Estimated by a model fitted to DFT

Calculations on P-62m Pt2Ge(10-10) on P21 Te2O5(10-1) with surrogate r2SCAN+rVV10 (remark: this method failed a lab check: work of separation) yield an interfacial work of separation of 1.27 J m⁻².
Calculations on a FeSi-type PdGa(110)/monoclinic tantalum pentoxide (111) junction with surrogate r2SCAN+rVV10 (remark: this method failed a lab check: work of separation) yield an interfacial work of separation of 0.89 J m⁻².
Calculations on Fm-3m MgSe(100) on P42/nmc HgI2(001) with surrogate r2SCAN+rVV10 yield an interfacial work of separation of 0.2 J m⁻².
With surrogate r2SCAN+rVV10, we obtain for a hexagonal CaAgP(10-10)/cubic copper(I) bromide (111)A junction an interfacial work of separation of 1.81 J m⁻².
Calculations on the β-silicon nitride-structured silicon nitride (0001)/AgMg(110) interface with surrogate r2SCAN+rVV10 (remark: this method failed its lab check) yield an interfacial work of separation of 1.72 J m⁻².
With surrogate r2SCAN+rVV10, we obtain for a hexagonal Ta3AlC2(0001)/L12 VRh3(100) junction an interfacial work of separation of 5.99 J m⁻².
With surrogate r2SCAN+rVV10, we obtain for a hexagonal magnesium(0001)/rhombohedral RbDyS2(0001) junction (remark: this method failed a lab check: work of separation) an interfacial work of separation of 0.19 J m⁻².
With surrogate r2SCAN+rVV10, we obtain for a hexagonal Ta2GaC(0001)/cubic yttrium dodecaboride (111) junction an interfacial work of separation of 8.09 J m⁻².
Calculations on P4/mbm V3B2(100) on I41/amd Sn(110) with surrogate r2SCAN+rVV10 yield an interfacial work of separation of 2.89 J m⁻².
With surrogate r2SCAN+rVV10, we obtain for an orthorhombic dimolybdenum carbide (101)/rhombohedral Pt2Te3(0001) junction an interfacial work of separation of 2.07 J m⁻².
Calculations on Fm-3m ZrN(100) on Fm-3m K2PtCl6(100) with surrogate r2SCAN+rVV10 (remark: this method failed a lab check: work of separation) yield an interfacial work of separation of 0.79 J m⁻².
Calculations on Pm-3m Ti3AlN(110) on Fm-3m Pd(100) with surrogate r2SCAN+rVV10 yield an interfacial work of separation of 5.52 J m⁻².
Calculations on a tetragonal CuAu(101)/monoclinic SrGa4O7(100) junction with surrogate r2SCAN+rVV10 (remark: this method failed a lab check: work of separation) yield an interfacial work of separation of 1.67 J m⁻².
With surrogate r2SCAN+rVV10, we obtain for an indium monoselenide (0001) [P63/mmc]/hexagonal lanthanum fluoride selenide (0001) junction an interfacial work of separation of 0.34 J m⁻².
With surrogate r2SCAN+rVV10, we obtain for R-3m Ca2AsI(10-11) on F-43m AlP(110) an interfacial work of separation of 0.53 J m⁻².
With surrogate r2SCAN+rVV10, we obtain for Cmc21 Si2N2O(110) on I-42d CuBS2(101) an interfacial work of separation of 1.18 J m⁻².